{"formula": "SrCaMgAsP", "sg": "Cmc21", "xc": "ML-r²SCAN+rVV10 shifted to the HSE06 gap", "refractive index at 589 nm": 3.12}
{"formula": "La8Mg3Nb2Cu3", "sg": "P4/nmm, tetragonal", "xc": "ML-r²SCAN", "density ρ [g/cm^3]": 5.78}
{"formula": "Sb3PPb2F8", "sg": "P1, triclinic", "xc": "ML-r²SCAN+rVV10 and r²SCAN", "wavenumber of the most intense infrared band [cm⁻¹]": 390}
{"formula": "C6H14CuN4O12", "sg": "P-1, triclinic", "xc": "ML-r²SCAN+rVV10", "CB1–CB2 separation within the CBM spin channel [eV]": 0.83}